Machine-learning estimates, not calculations

formula & theory & remark & separation work [J/m^2] \\
\hline
FeCo(110) (Pm3̄m) deposited on ScAlN₂(010) (Pmc2₁) [wurtzite (10-10)] & ML-predicted r2SCAN+rVV10 & this method failed a lab check: work of separation & 2.06 \\
PaIr₃(110) (Pm3̄m) deposited on PbS(100) (Fm3̄m) & ML-predicted r2SCAN+rVV10 & this method failed a lab check: work of separation & 2.29 \\
Pm-3m NbO(100) on Im-3m Ta(100) & ML-predicted r2SCAN+rVV10 & - & 4.02 \\
SrGa₄(112) (I4/mmm) deposited on Sr₃P₄(100) (Fdd2) & ML-predicted r2SCAN+rVV10 & this method failed a lab check: work of separation & 1.05 \\
V(110) (Im3̄m) deposited on MnSb(101̄0) (P6₃/mmc) & ML-predicted r2SCAN+rVV10 & - & 3.39 \\
Fm-3m ScS(100) on Fm-3m Pt(110) & ML-predicted r2SCAN+rVV10 & - & 3.27 \\
ZrB₂(112̄0) (P6/mmm) deposited on CaTiO₃(010) (Pnma) & ML-predicted r2SCAN+rVV10 & this method failed a lab check: work of separation & 2.33 \\
P63/mmc Ti2AlC(0001) on I-42d CuAlSe2(101) & ML-predicted r2SCAN+rVV10 & this method failed a lab check: work of separation & 2.64 \\